Q: What does ML-r2SCAN give for Sn in Al at 850 K?
A: The GB segregation free energy is -0.65 eV.

Task: estimate the ML-r2SCAN result for CdTe2O5 (space group P-1).
Answer: effective mass of holes 2.74 m_e

Q: What does ML-r²SCAN+D4 give for the PtAlCrSe$_{4}$(1 0 $\bar{1}$) surface (space group P2/m, monoclinic)?
A: The work function is 5.42 eV.

Task: estimate the ML-r²SCAN+rVV10 result for TlGdSe$_{2}$ (space group P6$_{3}$/mmc, hexagonal).
Answer: effective mass of holes 0.321 m_e

Q: What does ML-HSE06 give for the NbH$_{28}$PdC$_{12}$NO$_{4}$(1 0 1) surface (space group P4/mmm, tetragonal) (from the bulk band edges)?
A: The E$_{vac}$ − E$_{VBM}$ is 5.79 eV.

Task: estimate the ML-HSE06 result for the Sm$_{7}$Ag$_{7}$B$_{2}$O$_{17}$(1 0 0) surface (space group Fd$\bar{3}$m, cubic) (from the bulk band edges) (remark: 4f levels left out).
Answer: E$_{vac}$ − E$_{VBM}$ 5.20 eV

Q: What does ML-HSE06 give for the strontium titanate(1 1 0) surface (space group P4mm, tetragonal) (from the bulk band edges)?
A: The E$_{vac}$ − E$_{VBM}$ is 7.09 eV.

Task: estimate the ML-r²SCAN+rVV10 result for Cmcm ScSi(001) on Pm-3n Nb3Au(111) (remark: this method failed a lab check).
Answer: work of separation per unit area 3.37 J/m²

Task: estimate the ML model of the study of adsorption in HSE06+D4 (starting from r²SCAN's structures) result for the CuGeInSe(0001) surface (space group R3m, rhombohedral).
Answer: energy of adsorption of hydrogen from D4-corrected HSE06 0.45 eV

Task: estimate the ML-r²SCAN+rVV10 result for the Ba$_{2}$ScInTe$_{5}$(0 1 0) surface (space group Cmc2$_{1}$, orthorhombic) (from the bulk band edges).
Answer: E$_{vac}$ − E$_{VBM}$ 5.59 eV

Task: estimate the ML-r²SCAN+rVV10 result for Fm$\bar{3}$m BaTe (100) deposited on Pnnm OsSb$_{2}$ (010) (remark: this method failed a lab check).
Answer: work of separation per unit area 0.48 J/m²

Task: estimate the ML-r²SCAN+rVV10 result for a-Hf$_{0.41}$Al$_{0.29}$La$_{0.26}$Ta$_{0.04}$O$_{1.75}$ (remark: a learned potential made the glass).
Answer: Young modulus 118 GPa

Q: What does ML-r²SCAN+rVV10 give for the stillwellite-type barium borophosphate(01$\bar{1}$2) surface?
A: The specific surface energy is 0.76 J/m².

Task: estimate the ML-HSE06 + spin-orbit coupling result for the Ga$_{0.8125}$In$_{0.1875}$Sb–In$_{0.1875}$Al$_{0.3125}$Ga$_{0.5}$Sb heterointerface, pseudomorphic on AlSb(110) (remark: this method failed a lab check).
Answer: VBO (In$_{0.1875}$Ga$_{0.8125}$Sb relative to In$_{0.1875}$Al$_{0.3125}$Ga$_{0.5}$Sb) 0.13 eV

Task: estimate the ML-r²SCAN with HSE06 band edges result for a CuGa$_{2}$/Si (100) Schottky contact (remark: this method failed a lab check).
Answer: n-SBH 0.60 eV

Q: What does ML-r2SCAN give for NaCaZn2O4 (space group I4/mmm)?
A: The modulus of elasticity in shear is 59 GPa.

Task: estimate the ML model of the study of adsorption in HSE06+D4 (starting from r²SCAN's structures) result for the (0001) surface of Ta2Pd3Be (space group P63/mmc).
Answer: energy of adsorption of oxygen from D4-corrected HSE06 -1.90 eV

Task: estimate the ML-r²SCAN+rVV10 result for the Nb$_{6}$AsSe$_{2}$(1 0 0) surface (space group Pnnm, orthorhombic).
Answer: specific surface energy 1.44 J/m²

Q: What does ML-r²SCAN with HSE06's shift give for amorphous tungsten scandium oxynitride (W$_{0.89}$Sc$_{0.11}$O$_{2.547}$N$_{0.192}$) (remark: a learned potential made the glass; this method failed a lab check)?
A: The predicted band gap energy by the Tauc method is 3.83 eV.

Q: What does ML-HSE06 give for Ag$_{2}$HgGe$_{4}$PdF$_{22}$ (space group C2/m, monoclinic)?
A: The predicted band gap is 2.95 eV.

Task: estimate the ML-RPBE result for the (001) surface of Sr2Si (space group Pnma).
Answer: DFT-RPBE adsorption energy E$_{ads}$ of C 2.89 eV

Q: What does ML-r²SCAN+rVV10 give for the Sn (100)/1L Bi$_{2}$Te$_{3}$ contact?
A: The unrelaxed W$_{sep}$ is 0.40 J/m².

Task: estimate the ML-r2SCAN result for crystalline Ti3ZrC4 on amorphous SiO2 (remark: a learned potential made the glass).
Answer: rigid work of separation 1.09 J/m²

Q: What does ML-r²SCAN+rVV10 give for a stack of two Nb$_{2}$Te$_{3}$ monolayers (remark: this method failed a lab check)?
A: The separation energy per unit area is 0.369 J/m².